Machine-learning estimates, not calculations

With estimated r2SCAN+rVV10, we obtain for the Fm$\bar{3}$m MnSe(100)/I4/mmm BaO$_2$(001) interface a work of separation of 1 J/m². With estimated r2SCAN+rVV10, we obtain for the P6/mmm NdGa$_2$(10$\bar{1}$2)/P6$_3$/mmc GaS(0001) interface (remark: this method failed a lab check: work of separation) a work of separation of 0.8 J/m². With estimated r2SCAN+rVV10, we obtain for the F$\bar{4}$3m BeSe(110)/R$\bar{3}$m Sr$_2$NI(10$\bar{1}$4) interface a work of separation of 0.4 J/m². Calculations on the I4/mmm TaNi$_2$(110)/Fm$\bar{3}$m Na$_2$O(110) interface with estimated r2SCAN+rVV10 (remark: this method failed a lab check: work of separation) yield a work of separation of 2.2 J/m².